Estimates, from a fitted model

Columns: ML-estimated modulus of elasticity [GPa]; ML-estimated maximum zone-centre phonon frequency [cm-1]; ML-estimated Debye temperature Θ_D [kelvin]; ML-estimated linear thermal expansion coefficient [10⁻⁶ K⁻¹]; ML-estimated bulk modulus B [GPa]
AlSiNi6C4 183, 788, 420, 11.3, 200
HfTiN2 427, 588, 570, 8.4, 270
HfN0.935 402, 500, 420, 7.6, 260
Y2Yb3Ga3O12 187, 739, 460, 6.9, 150
CoHoO4Sr 184, 674, 420, 10.1, 140
cubic Al5Pd4Pt (Pm-3m, cubic) 154, 329, 320, 13.8, 170
MgNb2S6 65, 422, 290, 13.5, 50
Fe3Ge4 178, 309, 400, 15.5, 130